Estimates for ideal, clean interfaces

Within ML-predicted r²SCAN+rVV10, a film of Ni3Se2(01-12) on InP(110) (remark: this method failed a lab check: work of separation) is found to have a work of separation of 1.36 J/m².